Predictions of a model fitted to DFT for known or invented materials (not simulated directly).

ML-r²SCAN gives Hf<sub>3</sub>Rh intermetallic [No. 225] an interband part of Im ε(ω) at a photon energy of 2 eV of 24.0.

ML-r²SCAN gives TiPt<sub>4</sub>Zn intermetallic [No. 12] an interband part of Im ε(ω) at a photon energy of 2 eV of 28.3.